{"formula": "TiFe3Cu4Si2Mo7", "sg": "P2, monoclinic", "xc": "ML-r2SCAN", "lowest-energy plasmon [eV]": 19}
{"formula": "TaPtRh4", "sg": "C2/m, monoclinic", "xc": "ML-r2SCAN", "lowest-energy plasmon [eV]": 11}
{"formula": "VCo7", "sg": "Im-3m", "xc": "ML-r2SCAN", "lowest-energy plasmon [eV]": 11}
{"formula": "Ir10Au2SeS", "sg": "P4/mmm, tetragonal", "xc": "ML-r2SCAN", "lowest-energy plasmon [eV]": 22}
{"formula": "NbZnSb", "sg": "Ima2, orthorhombic", "xc": "ML-r2SCAN", "lowest-energy plasmon [eV]": 17}
{"formula": "Ta3Nb2Al", "sg": "Cmmm, orthorhombic", "xc": "ML-r2SCAN", "lowest-energy plasmon [eV]": 21}
{"formula": "Nd12Ni2Te3PdSe6", "sg": "Cm, monoclinic", "xc": "ML-r2SCAN", "lowest-energy plasmon [eV]": 14}
{"formula": "Ta3NiAl2C", "sg": "Fd-3m, cubic", "xc": "ML-r2SCAN", "lowest-energy plasmon [eV]": 21}
{"formula": "Ca2Ir5Zn4", "sg": "Fmmm, orthorhombic", "xc": "ML-r2SCAN", "lowest-energy plasmon [eV]": 13}
{"formula": "La2Mg8Sc8Zn7Rh7", "sg": "P2_1/m, monoclinic", "xc": "ML-r2SCAN", "lowest-energy plasmon [eV]": 13}
{"formula": "BaPdZn4", "sg": "Cmcm, orthorhombic", "xc": "ML-r2SCAN", "lowest-energy plasmon [eV]": 10}
{"formula": "Hf2WSn", "sg": "P4/mmm, tetragonal", "xc": "ML-r2SCAN", "lowest-energy plasmon [eV]": 18}
{"formula": "PtMn", "sg": "P6_3/mmc, hexagonal", "xc": "ML-r2SCAN", "lowest-energy plasmon [eV]": 14}
{"formula": "Ca2Ni3ZrGe4", "sg": "C2/m, monoclinic", "xc": "ML-r2SCAN", "lowest-energy plasmon [eV]": 16}
{"formula": "Zr4Ga5", "sg": "I4/mmm, tetragonal", "xc": "ML-r2SCAN", "lowest-energy plasmon [eV]": 16}
{"formula": "Sr2PtIn6", "sg": "P-3m1, trigonal", "xc": "ML-r2SCAN", "lowest-energy plasmon [eV]": 11}
{"formula": "Ti4ScGe", "sg": "I422, tetragonal", "xc": "ML-r2SCAN", "lowest-energy plasmon [eV]": 17}
{"formula": "MgNi4Ru", "sg": "P4/mmm, tetragonal", "xc": "ML-r2SCAN", "lowest-energy plasmon [eV]": 11}
{"formula": "ScFe3Co4Si4", "sg": "Pmm2, orthorhombic", "xc": "ML-r2SCAN", "lowest-energy plasmon [eV]": 20}
{"formula": "K2Hg6Sn", "sg": "P-1, triclinic", "xc": "ML-r2SCAN", "lowest-energy plasmon [eV]": 8}
{"formula": "Ca4AgGe2Pd", "sg": "P4/mmm, tetragonal", "xc": "ML-r2SCAN", "lowest-energy plasmon [eV]": 12}
{"formula": "Ba4SeAg3", "sg": "Pmm2, orthorhombic", "xc": "ML-r2SCAN", "lowest-energy plasmon [eV]": 8}
{"formula": "MnV4Zn16Fe3", "sg": "P1, triclinic", "xc": "ML-r2SCAN", "lowest-energy plasmon [eV]": 15}
{"formula": "Ti4VBi2", "sg": "I4/mcm", "xc": "ML-r2SCAN", "lowest-energy plasmon [eV]": 16}
{"formula": "Ta3H2", "sg": "I4/mmm, tetragonal", "xc": "ML-r²SCAN+rVV10", "lowest-energy plasmon [eV]": 21}
{"formula": "LaMgRhLi", "sg": "P4mm, tetragonal", "xc": "ML-r2SCAN", "lowest-energy plasmon [eV]": 11}
{"formula": "LiMg8Ge4", "sg": "Pm-3m, cubic", "xc": "ML-r2SCAN", "lowest-energy plasmon [eV]": 12}
{"formula": "Ba2C3Ga", "sg": "Pmm2", "xc": "ML-r2SCAN", "lowest-energy plasmon [eV]": 8}
{"formula": "Ga3NiIrPdAl3", "sg": "P-6, hexagonal", "xc": "ML-r2SCAN", "lowest-energy plasmon [eV]": 18}
{"formula": "HfZrRhGe", "sg": "Pmmm", "xc": "ML-r2SCAN", "lowest-energy plasmon [eV]": 17}
{"formula": "Tb2Pd2In", "sg": "Cmmm, orthorhombic", "xc": "ML-r2SCAN", "lowest-energy plasmon [eV]": 12}
{"formula": "Co2ZrSi", "sg": "Fm-3m", "xc": "ML-r2SCAN", "lowest-energy plasmon [eV]": 18}